According to ML-r2SCAN, Ru at infinite dilution in Hf (P6₃/mmc) has a heat of solution with respect to the pure elemental solute of 0.5 eV.
According to ML-r2SCAN, AlGa₂FeSi₂Ni₉Pd₉ (Cmmm) has a G of 71 GPa.
At the ML-r2SCAN+rVV10 level, Rb₂Zr₂CrWO₁₅ (Cmcm) shows an estimated band gap of 1.8 eV.
According to ML-r2SCAN+U and HSE06, MnTi₂O₅ (Cmcm) has an electronic part of the relative permittivity (εel) of 4.8.
According to ML-r2SCAN with hybrid band edges, amorphous Al0.7Hf0.3O1.2N0.3 on 3C-SiC (remark: a learned potential made the glass; this method failed a lab check) has an electron barrier height of 2.2 eV.
At the ML-r2SCAN+rVV10 level, LaGdH₂Cl₄ (P-6m2) shows a hole effective mass of 3.0 mₑ.
At the ML-r2SCAN level, Sc2CuIn (F-43m) shows a G of 41 GPa.
At the ML-r2SCAN level, Y2GeO5 (C2/c) (remark: without LO-TO splitting) shows a top zone-centre optical mode of 831 cm^-1.